# ML estimates for possibly hypothetical materials

- interface between ScRh₃ and Ge(110): ML-r2SCAN with HSE06 band edges (remark: this method failed a lab check) electron barrier 0.56 eV
- Sr2ZnMoO6 (P21/c), (11-1) surface: ML-r2SCAN+rVV10 surface energy 1.22 J/m²
- amorphous SiO₂/HfO₂ with a mixed-oxide dipole layer (75% Ho, 25% Ba): ML-r²SCAN (remark: a learned potential made the glass; this method failed a lab check; the HfO2 is largely crystalline) threshold shift -0.663 V
- BeB₂S₄ (Pc): ML-r²SCAN formation energy -0.69 eV per atom
- Mo2N on GaAs(001): ML-r²SCAN interface energy 1.22 J/m²
- single-layer ZrS₂ in contact with Bi(011̄2): ML-r2SCAN+rVV10 with HSE06 band edges (remark: this method failed a lab check) electron barrier 0.29 eV
- Na₂MgTa₂O₇ (P4₂/mnm): ML-r²SCAN hole mass 2.73 m_e
- ReRuAlGe₂ (I4mm): ML-r²SCAN shear modulus 126 GPa
- Y₂O₂Se (P3̄m1): ML-HSE06 electronic permittivity 4.87
- Ac₄F₅ZnN₃O₆ (P2₁/c): ML-r2SCAN+rVV10 hole mass 4.9 m_e
- rhombohedral RbHoSe₂(101̄4) on a FeScS₂(101) [I4̄2d] substrate, coincidence cell 2: ML-r2SCAN+rVV10 (remark: this method failed a lab check) work of separation 0.70 J/m²
- Mg₆ZnAl₂ (P6̄2m): ML-r²SCAN shear modulus 26.0 GPa
- melt-quenched amorphous InGeSi (atomic ratio In:Ge:Si = 27:20:53): ML-r²SCAN (remark: a learned potential made the glass) static dielectric constant 19.7
- single-layer SnS₂ in contact with Zr(0001): ML-r2SCAN+rVV10 unrelaxed work of separation 8.72 J/m²
- Zn2ScTi2TaO10 (Pbcm): ML-r2SCANh (remark: without LO-TO splitting) highest zone-center phonon frequency 890 cm⁻¹
- Sr₂BeWO₆ (P6₅): ML-HSE06 electronic permittivity 3.69
- melt-quenched amorphous WSiTe (atomic ratio W:Si:Te = 25:58:17): ML-r2SCAN+rVV10 (remark: a learned potential made the glass) formation energy 0.20 eV/atom
- YMg₇Zn₂Cu₂ (P422): ML-r²SCAN shear modulus 31.0 GPa
- cuprite Cu₂O, Hᵢ: ML-HSE06 (remark: further charges may be stable) transition level above valence band (0/-1) 1.42 eV
- ZnO/In0.3125Al0.6875N on Al0.25Ga0.75N(0001): ML-HSE06 + SOC (remark: this method failed a lab check) electron barrier from the first layer into the second 0.16 eV
- melt-quenched amorphous InSe: ML-r2SCAN with HSE06's shift (remark: a learned potential made the glass; this method failed a lab check) estimated Tauc gap 1.34 eV
- (010)-oriented Sr₂CdP₂ surface (Cmc2₁): ML-r²SCAN surface energy 0.82 J/m²
- YHfCo₄ (F4̄3m): ML-r²SCAN bulk modulus 142 GPa
- YLuAlGaB8 (Pm), (010) surface: ML-r2SCAN+rVV10 work function 4.04 eV